The following values are all machine-learning estimates of the named functional's results, rather than calculations or measurements. Some random noise has been added.

For Al2O3 (C2/m) with the Bi-on-O substitution sitting right next to Ta on the Al sublattice, the estimated HSE06 binding energy (cost of moving the two defects far apart, all species neutral) is about 3.1 eV.
Estimated HSE06 neutral binding energy (referenced to the two isolated neutral defects, positive if pairing is favoured) for a single Ca atom replacing Sc as a nearest neighbour of Te on the O sublattice in Sc2O3 (Ia-3): 1.36 eV.
Q: What is the estimated HSE06 binding energy (separated minus paired, all defects neutral) for a complex of the Ga-on-Zr substitution and the P_O substitutional defect at nearest-neighbour separation in zircon, ZrSiO4? A: 2.8 eV.
Applied to an adsorbed Ag atom in the first coordination shell of Si at a site normally held by S in monolayer WS2, estimated HSE06 gives the binding energy (drop in energy from two distant neutral defects to one neutral pair) as 2.4 eV.
The estimated HSE06 defect-pair binding energy for the nearest-neighbour pair of the Cl_i defect and one Sc atom in an interstitial position in cuprite Cu2O (remark: all defects neutral) is 2.3 eV.
If you need the binding energy (drop in energy from two distant neutral defects to one neutral pair) for a single Li adatom captured by a single W vacancy in monolayer WS2, estimated HSE06 gives 2.8 eV.
The estimated HSE06 result for the binding energy (drop in energy from two distant neutral defects to one neutral pair) of an extra N atom on the monolayer in the first coordination shell of an adsorbed Ni atom in monolayer WSe2 is 3.13 eV.
Applied to β-Si3N4 containing a vacant Si site and one Pd atom in place of a host Si atom as nearest neighbours, estimated HSE06 gives the binding energy (energy released when two neutral defects form a neutral pair) as 4.0 eV.
Property: defect-pair binding energy; system: the Zr interstitial adjacent to Cl at a site normally held by N in GaN (P63mc) (remark: all defects neutral); estimated HSE06 value: about -0.6 eV.
[estimated HSE06] The neutral binding energy (referenced to the two isolated neutral defects, positive if pairing is favoured) for one Pd atom in an interstitial position next to Zr at an interstitial site in Cu2O (Pn-3m) is about 2.36 eV.
The estimated HSE06 functional places the neutral binding energy (referenced to the two isolated neutral defects, positive if pairing is favoured) for the 1NN complex of one Au atom in an interstitial position with F on the O sublattice in La2O3 at 3.36 eV.
As for the nearest-neighbour pair of the Al interstitial and substitutional Te on the O site in litharge-type SnO, the neutral-pair binding energy (positive when the pair is more stable than its separate neutral parts) with estimated HSE06 comes out at -1.3 eV.
Within the estimated HSE06 approximation, the pair stabilization energy (energy saved by combining two neutral defects into a neutral complex) for a single Mn atom replacing In in the first coordination shell of the As vacancy in InGaAs2 takes the value about -0.08 eV.
What does estimated HSE06 give for the pair binding energy (neutral charge states, negative if unbound) of the 1NN complex of Be on the Hf sublattice with a vacancy on the Hf sublattice in HfSiO4 (I41/amd)? 0.83 eV.
For the nearest-neighbour configuration of the Zn vacancy and Fe substituting for Zn in zinc-blende ZnSe, the estimated HSE06 pair binding strength (energy by which the neutral pair lies below its separate neutral constituents) is 2.39 eV.
System: interstitial Ti with the As-on-Be substitution as its nearest neighbour in BeO (P63mc); functional: estimated HSE06; binding energy (cost of moving the two defects far apart, all species neutral): 2.13 eV.
The estimated HSE06 result for the pair dissociation energy (energy needed to split the neutral pair into isolated neutral defects) of tetragonal SrTiO3 with Pd substituting for Ti sitting right next to Na at a site normally held by Ti is about 0.1 eV.
